Crystal  Symmetry  Case  Method  Remark  Result
Ba₃PbSn₁₂O₁₆  #174  -  ML-r²SCAN  -  effective mass of a hole (m*h) 1.89 m0
La₅Cu₂O  #140  -  ML-r²SCAN  -  ΔEf -0.79 eV per atom
4H-SiC–amorphous Hf₀.₉Dy₀.₁S₁.₉₅ interface  -  -  ML-r²SCAN with hybrid band edges  a learned potential made the glass; this method failed a lab check; 4f levels left out  conduction band discontinuity (barrier for electrons) 0.24 eV
glassy W₄₀B₃₂Mo₂₂Zr₆  -  -  ML-r²SCAN  a learned potential made the glass  density 13.01 g/cm3
Zr₇Si₈Ir₈Pt (110)  #216  -  ML-RPBE  -  γ_surf 1.83 J/m2
amorphous Sb12Ge12As8Se68  -  -  ML-r²SCAN+D3  a learned potential made the glass  estimated energy gap excluding band tails 1.63 eV
B₂Mo₃O₁₂  #167  -  ML-r²SCAN+U  -  ΔEf -2.07 eV per atom
WIrB4  P-6m2  (0001) surface  ML-r²SCAN  -  E_vac − EF 4.89 eV
K₂AgHg₃Pd  #191  -  ML-r²SCAN  -  ΔEf -0.19 eV per atom
Na₄Mn₂O₅ (010)  #70  from the bulk band edges  ML-r²SCAN  -  VBM depth below vacuum 3.81 eV
Zr10Bi7  P-31m  -  ML-r²SCAN  -  ΔEf -0.42 eV per atom
AcZn2PN4  I-42m  -  ML-r²SCAN  -  r2SCAN high-frequency relative permittivity 6.02
AgY₃ (10-10)  #194  -  ML-r²SCAN  -  E_vac − EF 3.27 eV
Te₅₉Ge₂₂Ti₁₀Se₉ glass  -  -  ML-r²SCAN+rVV10  a learned potential made the glass  density 5.20 g/cm3
Na₆ZnTe₄  #186  -  ML-HSE06  -  electronic dielectric constant 4.57
Sc₄N₂Se₃  #146  -  ML-r²SCAN  without LO-TO splitting  highest-frequency Γ mode without LO–TO splitting 633 cm^-1
YZr2Pt3Sb3Te  Cc  -  ML-HSE06  -  electronic dielectric constant 15.9
BaSr₃C₈O₂₀  #62  native Ba interstitial (Baᵢ), in the growth limit that most favours this defect  ML-r²SCAN with HSE06 band edges  further charges may be stable  midgap formation energy 4.74 eV
film of Be₅Au on c-BN (110)  -  -  ML-r²SCAN with HSE06 band edges  this method failed a lab check  ΦBn 2.74 eV
cubic GeTe (111) on tetragonal Bi₂O₂Se (112)  -  -  ML-r²SCAN+rVV10  this method failed a lab check  separation work 0.67 J/m2
S₄₁As₂₂Se₂₂Ge₁₅ glass  -  -  ML-HSE06  a learned potential made the glass  estimated energy gap excluding band tails 2.68 eV
SrNi₄O₅(O₂)₂  #13  -  ML-HSE06  -  estimated energy gap 2.16 eV
monoclinic TaAs₂ (100) on hexagonal BN (0001)  -  -  ML-r²SCAN+rVV10  this method failed a lab check  separation work 0.36 J/m2
BaZnAsH  #129  -  ML-r²SCAN+rVV10  -  shear modulus μ 30.3 GPa
Zn₃In₂Te₆  #5  substitutional Al on the In site (AlIn)  ML-HSE06  further charges may be stable  ε(+/0) − Ev 0.01 eV
Y₂Re₃In (0001)  #194  -  an ML model of the study of adsorption in HSE06 (starting from r²SCAN's structures)  -  E_ads(O) from HSE06 -1.29 eV
monolayer ZrS3 on PtTe2  -  -  ML-r²SCAN+rVV10  -  work of adhesion W_adh for rigid separation 0.30 J/m2
Ba₆PbO₈  #225  -  ML-r²SCAN+U  -  electron band mass 0.47 m0
TiO₂-doped TeO₂ glass (20 mol% TiO₂)  -  -  ML-r²SCAN with HSE06's shift  a learned potential made the glass; this method failed a lab check  estimated Tauc optical gap 3.54 eV
Se₆₅Ge₂₉As₆ glass  -  -  ML-r²SCAN+rVV10  a learned potential made the glass  per-atom formation energy -0.17 eV per atom
Na₅TlB₂H₈CN₁₂  #71  -  ML-r²SCAN+rVV10  -  ΔEf -0.40 eV per atom
tetragonal ZnSnSb₂ (110)/tetragonal XeIF₇ (001)  -  -  ML-r²SCAN+rVV10 with HSE06 band edges  -  valence band lineup (film measured from the substrate) 3.51 eV